Machine-learning estimates, not calculations

According to ML-predicted HSE06, substitutional antimony on the indium sublattice paired with a Na_i interstitial in ZB InP has a complex binding energy for total charge +3 of -0.72 eV.

According to ML-predicted HSE06, an extra, interstitial C atom beside Ta at a Hf site in HfZrO4 [Pc] (an ordered alloy) has a binding energy (positive if they attract) (Fermi level at the conduction band's bottom) of 0.11 eV.

At the estimated HSE06 level, the N_O substitutional defect directly beside Cr at an interstitial site in m-HfO2 shows a binding energy for E_F pinned at the host's own trapped hole's level of -3.06 eV.

At the ML-HSE06 level, Ge occupying one Ga site as a nearest neighbour of O occupying one As site in zinc-blende GaAs shows a binding energy for all-neutral constituents of 1.45 eV.

According to ML-estimated HSE06, a Fe_i interstitial beside a F interstitial in β-Ga2O3 has a fixed-charge binding energy for F_i(-1) + Fe_i(0) → F_i–Fe_i(-1) of 0.37 eV.

According to estimated HSE06, a pair made of a substitutional P impurity at the O site and vanadium in an interstitial position in cubic Y₂O₃ [Ia3̄, #206] has a binding energy (positive if they attract) (P_O(+1) + vanadium_i(+3) → P_O–vanadium_i(+4)) of 0.21 eV.

At the estimated HSE06 level, the nearest-neighbour pair of the Sc-on-Mg substitution and the Y-on-Mg substitution in MgO [Fm-3m] shows an energy gain upon Sc_Mg(0) + Y_Mg(0) + e⁻ → Sc_Mg–Y_Mg(-1) of 0.72 eV.

According to ML-predicted HSE06, Zr on the Sr sublattice in the first coordination shell of B occupying one Sr site in tetragonal SrTiO3 has a binding energy of the neutral pair of 0.45 eV.

According to surrogate HSE06, Ba on the Si site next to an extra, interstitial Cr atom in low quartz (SiO2) has a binding energy (positive if they attract) (Ba_Si(-2) + Cr_i(0) → Ba_Si–Cr_i(-2)) of 0.93 eV.

At the ML-predicted HSE06 level, the 1NN complex of a single O atom replacing C with the Ti-on-C substitution in diamond (C) shows a binding energy (positive if they attract) (between neutral defects) of 3.63 eV.

At the estimated HSE06 level, the F_i defect paired with the B-on-C substitution at nearest-neighbour distance in 3C-SiC shows a binding energy for E_F pinned at the conduction band's bottom of -0.35 eV.

At the estimated HSE06 level, an empty Al lattice site paired with Mn at a site normally held by Al at nearest-neighbour distance in α-Al2O3 shows a complex binding energy, Mn_Al(+1) + v_Al(0) → Mn_Al–v_Al(+1) of 1.28 eV.